Machine-learning estimates, not calculations

| Formula | Space group | System | Theory | Remark | Result |
|---|---|---|---|---|---|
| InGaZnO4 | P2/m | nearest-neighbor pair of Te on the O site and substitutional Mg on the Zn sublattice, an ordered alloy | estimated HSE06 | - | charge-neutral pair binding energy -0.06 eV |
| silicon | - | In_Si substitutional defect in the first coordination shell of the Mn_i defect | surrogate HSE06 | - | association energy for In_Si(-1) + Mn_i(+1) → In_Si–Mn_i(0) 0.71 eV |
| monoclinic HfO2 | P21/c | F_i-N_i complex | surrogate HSE06 | shallow levels aren't counted | +3/+2 level relative to the VBM 0.38 eV |
| zincblende SiC | - | interstitial vanadium atom adjacent to Zn on the Si site | ML-predicted DFT-HSE06 | - | complex binding energy (> 0 is attractive) for Zn(Si)′′ + vanadiumᵢ•• → (Zn(Si)–vanadiumᵢ)× 2.94 eV |